Estimated by a model fitted to DFT

{"formula": "hexagonal NiAs(10-10) on a face-centered cubic Au(110) substrate", "xc": "estimated r2SCAN+rVV10", "work of separation [J m-2]": 1.72}
{"formula": "ζ-Fe2N-type V2C(110) on an orthorhombic SnS(100) substrate", "xc": "estimated r2SCAN+rVV10", "remark": "this method failed a lab check: work of separation", "work of separation [J m-2]": 2.81}
{"formula": "orthorhombic perovskite SrNbO3(101) on a cubic YP(100) substrate", "xc": "estimated r2SCAN+rVV10", "work of separation [J m-2]": 1.96}
{"formula": "Pm-3n Nb3Au(110) on Pnnm PtGe2(010)", "xc": "estimated r2SCAN+rVV10", "work of separation [J m-2]": 3.44}